Machine-learning estimates, not calculations

Formula & Theory & Remark & Work of separation [J/m²] \\
\hline
Pmmn Cu3Al(100) on P2/c InNbO4(110) & estimated r²SCAN+rVV10 & this method failed a lab check: work of separation & 1.38 \\